A fitted model's guesses:

ML-r²SCAN with HSE06 band edges run on PdP2 (space group C2/c), N on P's site (remark: further charges may be stable) finished: charge-state transition level (1+/0) referenced to the VBM = 0.22 eV
ML-DD-RSH-CAM run on GaNdN2 (space group I-42d), V(N) (remark: further charges may be stable; 4f levels left out) finished: charge-state transition level (1+/0) referenced to the VBM = 2.57 eV
ML-hybrid DFT (HSE06) run on Lu2HgSiO6 (space group C2/c), Si(Hg) (remark: further charges may be stable) finished: charge-state transition level (1+/0) referenced to the VBM = 2.99 eV
ML-r²SCAN with HSE06 band edges run on Zn2V2O7 (space group P2_1/c), vanadium self-interstitial (remark: further charges may be stable) finished: charge-state transition level (1+/0) referenced to the VBM = 3.12 eV
ML-r²SCAN with HSE06 band edges run on InPa3N6 (space group Cmc21), N on Pa's site (remark: further charges may be stable) finished: charge-state transition level (1+/0) referenced to the VBM = 1.01 eV
ML-r²SCAN+rVV10 with HSE06 band edges run on AgIn2PSe2 (space group I-4m2), Mn on In's site (remark: further charges may be stable) finished: charge-state transition level (1+/0) referenced to the VBM = 0.12 eV
ML-DD-RSH-CAM run on InSiP3 (space group Pnma), S on P's site (remark: further charges may be stable) finished: charge-state transition level (1+/0) referenced to the VBM = 0.41 eV
ML-r²SCAN+rVV10 with HSE06 band edges run on CdGaAlSnP4 (space group I-4), Al(Ga) (remark: further charges may be stable) finished: charge-state transition level (1+/0) referenced to the VBM = 0.01 eV
ML-hybrid DFT (HSE06) run on Ba2La4Y3FeO14 (space group P-1), V(La) (remark: further charges may be stable) finished: charge-state transition level (1+/0) referenced to the VBM = 0.84 eV
ML-hybrid DFT (HSE06) run on LiCu15P16N32 (space group I-4), V(N) (remark: further charges may be stable) finished: charge-state transition level (1+/0) referenced to the VBM = 0.94 eV
ML-hybrid DFT (HSE06) run on LiCaPO4 (space group Cmcm), V(O) (remark: further charges may be stable) finished: charge-state transition level (1+/0) referenced to the VBM = 2.68 eV
ML-hybrid DFT (HSE06) run on ScVO4 (space group I4_1/amd), Mo(V) (remark: further charges may be stable) finished: charge-state transition level (1+/0) referenced to the VBM = 3.74 eV